Estimated by a model fitted to DFT

I4/mmm In(110) on F-43m BeSe(100) by surrogate r²SCAN+rVV10 (remark: this method failed a lab check: work of separation) -> W_sep 0.55 J/m2
P-62m Pt2Ge(10-10) on R-3 Mo3Te4(11-20) by surrogate r²SCAN+rVV10 -> W_sep 1.28 J/m2
α-B₆O(0001) with a rutile-type RuO₂(101) overlayer by surrogate r²SCAN+rVV10 (remark: this method failed a lab check: work of separation) -> W_sep 4.48 J/m2
rhombohedral PdCoO₂(0001) with an orthorhombic Cr₃C₂(001) overlayer by surrogate r²SCAN+rVV10 -> W_sep 5.27 J/m2